Estimates for ideal, clean interfaces

We ran ML-predicted r²SCAN+rVV10 on a film of C40 NbGe2(10-10) on cubic YPd3(100) and found that its work of separation per unit area is 3.2 J m⁻².